# A fitted model's guesses for known or invented materials

Within ML-r²SCAN, ZnRh on amorphous ZrO2 (remark: a learned potential made the glass) is found to have an ideal work of separation with unrelaxed surfaces of 1.28 J m-2.
Co3Cd on an a-HfO2 substrate, with 7 O/nm² at the interface was studied in ML-r²SCAN (remark: a learned potential made the glass), where its ideal work of separation with unrelaxed surfaces equals 2.54 J m-2.
Sb3Ti on an a-ZrO2 substrate was studied in ML-r²SCAN (remark: a learned potential made the glass), where its ideal work of separation with unrelaxed surfaces equals 0.87 J m-2.
Within ML-r²SCAN, crystalline Al3Ga on amorphous ZrO2 (remark: a learned potential made the glass) is found to have an ideal work of separation with unrelaxed surfaces of 2.06 J m-2.
Within ML-r²SCAN, Zn3W on an a-SiO2 substrate (remark: a learned potential made the glass) is found to have an ideal work of separation with unrelaxed surfaces of 0.24 J m-2.
Within ML-r²SCAN, Re3Mn on amorphous Al2O3 with 4.5 O/nm² between them (remark: a learned potential made the glass) is found to have an ideal work of separation with unrelaxed surfaces of 1.89 J m-2.
Within ML-r²SCAN, Hf3Al on an a-Al2O3 substrate (remark: a learned potential made the glass) is found to have an ideal work of separation with unrelaxed surfaces of 3.04 J m-2.
HfZr on an a-HfSiO4 substrate was studied in ML-r²SCAN (remark: a learned potential made the glass), where its ideal work of separation with unrelaxed surfaces equals 2.95 J m-2.
Within ML-r²SCAN, GaLa on an a-Al2O3 substrate, with 4.5 O/nm² at the interface (remark: a learned potential made the glass) is found to have an ideal work of separation with unrelaxed surfaces of 2.72 J m-2.
crystalline Mo3V on an a-Al2O3 substrate, with 7 O/nm² at the interface was studied in ML-r²SCAN (remark: a learned potential made the glass), where its ideal work of separation with unrelaxed surfaces equals 1.65 J m-2.
Within ML-r²SCAN, TaZn on an a-HfO2 substrate, with 4.5 O/nm² at the interface (remark: a learned potential made the glass) is found to have an ideal work of separation with unrelaxed surfaces of 2.98 J m-2.
ZnW on an a-SiO2 substrate was studied in ML-r²SCAN (remark: a learned potential made the glass), where its ideal work of separation with unrelaxed surfaces equals 0.38 J m-2.
Within ML-r²SCAN, V3W on an a-HfO2 substrate, with 2 O/nm² at the interface (remark: a learned potential made the glass) is found to have an ideal work of separation with unrelaxed surfaces of 3.48 J m-2.
BaAl on an a-ZrO2 substrate, with 4.5 O/nm² at the interface was studied in ML-r²SCAN (remark: a learned potential made the glass), where its ideal work of separation with unrelaxed surfaces equals 2.88 J m-2.
Within ML-r²SCAN, Ir3Zn on an a-Al2O3 substrate (remark: a learned potential made the glass) is found to have an ideal work of separation with unrelaxed surfaces of 1.40 J m-2.
Within ML-r²SCAN, Hf3Ga on an a-HfO2 substrate (remark: a learned potential made the glass) is found to have an ideal work of separation with unrelaxed surfaces of 3.44 J m-2.